Surrogate-model predictions for materials that may not exist (not simulated directly)

Calculations on a (101)-oriented HfScFe5Si2 surface in C2/m, #12 with ML-DFT-r2SCAN yield a workfunction of 3.99 eV.